Machine-learning estimates, not calculations

Cmcm ZrSi2(021) on P6/mmm YB2(10-10) was studied in surrogate r2SCAN+rVV10, where its work of separation equals 3.85 J/m². Immm RbO(001) on Fd-3m Mg2GeO4(110) was studied in surrogate r2SCAN+rVV10, where its work of separation equals 0.98 J/m².